Estimates, from a fitted model

ML-estimated Poisson ratio:
Zr1.25Ni2Pt1.75 = 0.30
HfN0.3868C0.5802 = 0.19
Ga1 Mn8 = 0.23
Ta2SF = 0.31
Ho1 La2 O7 Ta1 = 0.26
P1.9Sb0.1O5 = 0.20
Nb0.3Mo0.7C0.87 = 0.24
Br4 Te1 = 0.27